Estimated by a model fitted to DFT

estimated DFT-HSE06 run on 4H-silicon carbide, diffusion of interstitial Ca, 2+ charge state finished: migration barrier = 2.26 eV